{"formula": "Pd₄InAl intermetallic", "sg": "C2/m", "xc": "ML-DFT-r2SCAN", "average linear thermal expansivity at T = 300 K [×10⁻⁶ K⁻¹]": 13.4}